Approximate values from a learned model

ML-r2SCAN run on intermetallic Hf₃Zn₂Pt₄ (space group C2/m) finished: lowest plasmon frequency = 13.7 eV
ML-r2SCAN run on Y₆HfZrP₅O₂ (space group C2/m) finished: lowest plasmon frequency = 16.7 eV
ML-r2SCAN run on Sc₂Ni₃PtSi₄ (scandium nickel platinum silicide) (space group P4̄m2) finished: lowest plasmon frequency = 18.7 eV
ML-r2SCAN run on CoAl₆Si₂ (cobalt aluminum silicide) (space group P6̄2m) finished: lowest plasmon frequency = 17.3 eV
ML-r2SCAN run on Y₈Si₅As (space group C2/m) finished: lowest plasmon frequency = 14.7 eV
ML-r2SCAN run on intermetallic Pt₃In₂Co₂ (space group C2/m) finished: lowest plasmon frequency = 14.8 eV
ML-r2SCAN run on intermetallic Ti₂PdZn (space group I4/mmm) finished: lowest plasmon frequency = 13.5 eV
ML-r2SCAN run on ZrZn₂P₂ (zirconium zinc phosphide) (space group I4/mmm) finished: lowest plasmon frequency = 17.6 eV
ML-r2SCAN run on Mg₃Al₁₂CdPt₂Au₂ (space group P3) finished: lowest plasmon frequency = 15.2 eV
ML-r2SCAN run on intermetallic MoCoIr₂ (space group Amm2) finished: lowest plasmon frequency = 14.0 eV
ML-r2SCAN run on CaTa₂Nb₂Fe₂Pd (space group P4/mmm) finished: lowest plasmon frequency = 14.8 eV
ML-r2SCAN run on intermetallic LaIrV (space group C2) finished: lowest plasmon frequency = 12.2 eV
ML-r2SCAN run on Pt4W3Cr4 (space group C2/m) finished: lowest plasmon frequency = 14.1 eV
ML-r2SCAN run on Y₃Lu₃Cu₈Sn₂Pt₇ (space group Cm) finished: lowest plasmon frequency = 13.3 eV
ML-r2SCAN run on P3GaPt4 (space group I4/mmm) finished: lowest plasmon frequency = 18.4 eV
ML-r2SCAN run on Eu2Pd3Ga4Ge (space group P-4m2) finished: lowest plasmon frequency = 13.1 eV
ML-r2SCAN run on Y₅Mg₁₀GaNi₃Bi₃ (space group Pmmm) finished: lowest plasmon frequency = 12.8 eV
ML-r2SCAN run on La2ZnGa2 (space group C2/m) finished: lowest plasmon frequency = 12.5 eV
ML-r2SCAN run on SrMnAl₂Ga₂Hg₂ (space group C2/m) finished: lowest plasmon frequency = 12.3 eV
ML-r2SCAN run on Au₅Zn₂Ge (gold zinc germanide) (space group Pbam) finished: lowest plasmon frequency = 11.3 eV
ML-r2SCAN run on intermetallic YCaAg₆ (space group C2/m) finished: lowest plasmon frequency = 9.2 eV
ML-r2SCAN run on Y2MnSnC (space group P4/mmm) finished: lowest plasmon frequency = 14.6 eV
ML-r2SCAN run on Hf2SrIrMg2Al3 (space group Amm2) finished: lowest plasmon frequency = 14.0 eV
ML-r2SCAN run on intermetallic Ca₂SrRu₃ (space group Aem2) finished: lowest plasmon frequency = 8.7 eV